Estimated by a model fitted to DFT

ML-estimated HSE06 predicts that the nearest-neighbour pair of an interstitial F atom and the Sn-on-Ge substitution in rutile GeO2 [P42/mnm] has a binding energy (positive if they attract) (Sn_Ge(0) + F_i(-1) → Sn_Ge–F_i(-1)) of 0.19 eV.
ML-HSE06 predicts that the 1NN complex of an extra Cu atom between lattice sites with a single F atom replacing O in monoclinic HfO2 [P21/c] has a fixed-charge binding energy for F_O(+1) + Cu_i(+2) → F_O–Cu_i(+3) of -0.42 eV.